compound	space group	functional	Abbe number
Mo₂InNaS₄O₄	C2/m, no. 12	ML-r²SCAN shifted to the HSE06 gap	7.6
SrYO₄B	P2₁/c, no. 14	ML-r²SCAN shifted to the HSE06 gap	56.5
Cs(NH3)NH2	Pnma	ML-r²SCAN shifted to the HSE06 gap	34.5
ZnN₄H₁₂Br₂	Pna2₁, no. 33	ML-r²SCAN+rVV10 shifted to the HSE06 gap	42.5
Ra5SrLa2Fe4O15	Cc	ML-r²SCAN+U shifted to the HSE06 gap	28.6
La3CoO6	Cmc21	ML-r²SCAN+U shifted to the HSE06 gap	23.4
C12H11CuISe3O	P-1	ML-r²SCAN+rVV10 shifted to the HSE06 gap	12.0
SnAlO₃	P3̄1m, no. 162	ML-r²SCAN shifted to the HSE06 gap	21.2
Ac3LaPoH10	R-3m	ML-r²SCAN shifted to the HSE06 gap	9.0
C₁₃H₁₀O₄	P1̄, no. 2	ML-r²SCAN shifted to the HSE06 gap	12.7
Na₃SbPu₂O₆	C2/m, no. 12	ML-r²SCAN shifted to the HSE06 gap	7.2
K₂ScCO₇P	P2₁/m, no. 11	ML-r²SCAN shifted to the HSE06 gap	60.1
Fr6BaF8	Fm-3m	ML-r²SCAN shifted to the HSE06 gap	70
KBiC₂O₆	C2/c, no. 15	ML-r²SCAN shifted to the HSE06 gap+SOC	29.1
PdBi₂HgRb₆F₁₈	Fddd, no. 70	ML-r²SCAN shifted to the HSE06 gap	27.8
CaCoS₂O₈	P3̄m1, no. 164	ML-r²SCAN+U shifted to the HSE06 gap	62.2